README: all listed values are machine-learned estimates of what the stated method would give and should not be cited as calculations or measurements. Some random noise has been added.

This section concerns an interface between a-Si₀.₆Ca₀.₄O₁.₁₆N₀.₂₉ and SiGe(100) containing the Ag_i defect (remark: an idealized interface; a learned potential made the glass), whose segregation energy (best interface site versus semiconductor bulk, negative values favour pile-up) in estimated r²SCAN is -1.58 eV.
Estimated HSE puts the complex binding energy (neutral pair from neutral constituents, positive if bound) for the Fe–Nb complex (Fe$_{\mathrm{i}}$–Nb$_{\mathrm{Ge}}$) in zinc-blende Si$_{0.5}$Ge$_{0.5}$ (an ordered alloy) at 1.67 eV.
At the estimated r²SCAN level, the segregation energy for an extra carbon atom between lattice sites placed at the Na-on-Si(100) interface (remark: an idealized interface) is -1.5 eV.
The table lists the estimated HSE interstitial binding energy (relative to the existing neutral cluster and a distant neutral interstitial, positive if bound) for the complex formed when an interstitial niobium atom joins the N4V cluster in germanium as 2.8 eV.
According to estimated HSE, the E_bind (positive if bound) for neutral defects for a defect pair of substitutional bismuth on the nitrogen site and substitutional germanium on the silicon site in orthorhombic disilicon dinitride oxide (Cmc21) equals 1.3 eV.
For diamond-cubic germanium (Fd-3m) containing aluminum at an interstitial site attached to the vacancy-dopant cluster BV, the estimated HSE attachment energy (one extra neutral interstitial joining a neutral cluster, positive if bound) is about 5.83 eV.
What does estimated r2SCAN+rVV10 give for the relaxed work of separation (cost per unit area of detaching the film, with the impurity on the more favourable face) of Mo(110) in contact with Ta₃N₅(110) across an interface containing 3.6 atoms/nm² of oxygen (remark: this method failed its lab check)? about 1.9 J/m².
The segregation energy (best interface site versus semiconductor bulk, negative values favour pile-up) that estimated r²SCAN assigns to interstitial lithium at the interface between YGe and Si(100) (remark: an idealized interface) is -0.68 eV.
Estimated r²SCAN puts the relaxed work of separation (impurity left on the energetically preferred surface) for a film of Ni(001) on corundum-type Al₂O₃(112̄0) with phosphorus impurities at 7.0e14 cm⁻² at the interface (remark: not checked against measurements) at 0.5 J/m².
